Estimates, from a fitted model

For each compound: ML-estimated work function [eV]; ML-estimated Debye θ [kelvins]; ML-estimated elastic modulus E [GPa]
Ba2.35La0.65Fe2O7 (No. 139) | 4.01 388 152
Ti8GeC7 | 4.23 825 383
Pr2HgSe4 (No. 227) | 4.68 178 53
Ru0.9Rh0.1S1.96 | 5.05 528 288
BaFe2Sb2 | 3.14 245 79
BaNi (No. 194) | 2.31 153 31.7
ZrRh2 | 4.21 330 235
Pd0.02Sb0.98 | 4.61 207 61
CdI | 4.67 123 23.1
NbSi | 4.35 528 296
V4Cd2O11 | 5.59 385 105
La0.85Nd0.15B5.86 | 2.73 720 289
Au0.75C0.25 (No. 227) | 4.94 163 85
PbS1.48In0.52Te4 | 5.07 158 36.3
ZnCd5S6 | 4.93 230 53
Na2Li3Ni2As3 | 2.32 266 54